(20-21)-oriented ZrMn6Ga2Sn4 surface (space group P6/mmm, no. 191); ML-r2SCAN; surface energy: 1.1 J m⁻²
(110)-oriented W9Se6S11 surface (space group C2/m, no. 12); ML-r2SCAN+rVV10; surface energy: 1.5 J m⁻²
(112)-oriented SrPtZn surface (space group P4mm, no. 99); ML-PBEsol; surface energy: 0.8 J m⁻²
(112)-oriented SrAgAl3 surface (space group I4mm, no. 107); ML-r2SCAN; surface energy: 0.9 J m⁻²
(10-10)-oriented Cs3NaZn2H8 surface (space group P-3m1, no. 164); ML-r2SCAN; surface energy: 0.2 J m⁻²
C6H5Ag2ClO5S (space group P21/c), (100) surface; ML-r2SCAN+rVV10; surface energy: 0.2 J m⁻²
GeP2N4 (space group Pna21), (110) surface; ML-r2SCAN+rVV10; surface energy: 1.4 J m⁻²
(013)-oriented SrAuCu surface (space group Imma, no. 74); ML-r2SCAN; surface energy: 0.7 J m⁻²